Estimates from a network trained on simulations

ML-r2SCAN+rVV10, quasi-harmonic to first order run on Al₆In₂As₇P (space group P2₁/c) finished: mean linear thermal expansion at 300 K by r2SCAN = 4.5 10⁻⁶/K